compound	symmetry	theory	result
Ge4O5N2	I4cm	ML-r²SCAN	maximum energy harvesting figure of merit 0.23 GPa
Na3La3PuS8	#166	ML-r2SCAN+rVV10	total magnetic moment per atom 0.214 μ_B/atom
NiPdSb4	P4/mmm	ML-r²SCAN	reflectance at 633 nm 64.7 %
SrBe15Sb8Te12Se4	P3	ML-r2SCAN+rVV10	hole effective mass along [001] 3.9 mₑ